## Sr3Te2S (space group Immm)
ML-r2SCAN+rVV10 results
remark: without LO-TO splitting
highest-frequency Γ mode without LO–TO splitting: 195 cm^-1

## amorphous 66ZrO2–23SiO2–4.7Nb2O5–6.3WO3 (mol%)
ML-r2SCAN+rVV10 results
remark: a learned potential made the glass
formation energy: -3.31 eV per atom